{"compound": "(1̄11) Cr2 Pt28 Ti1 W1 surface", "space_group": "No. 2", "method": "ML-r2SCAN", "work function [eV]": 5.5}